Surrogate-model predictions

According to estimated r2SCAN+rVV10, Pmmn Cu3Al(001) on Fm-3m Ag(111) has a work of separation per unit area of 2.38 J/m2.

At the estimated r2SCAN+rVV10 level, Cmcm Zr3AlN(001) on a Pbam Ru5Si3(010) substrate shows a work of separation per unit area of 4.17 J/m2.

According to estimated r2SCAN+rVV10, I4/mmm In(110) on Cmcm NbB(010) has a work of separation per unit area of 3.47 J/m2.

According to estimated r2SCAN+rVV10, Cmc21 Cs2Se3(110) on R-3m KLaTe2(0001) has a work of separation per unit area of 0.39 J/m2.